Approximate values from a learned model for materials that may not exist (not calculations)

SrSc(H2PO2)6 (space group R-3) by ML-hybrid DFT (HSE06) → electronic polarizability αe 30.1 Å³ per formula unit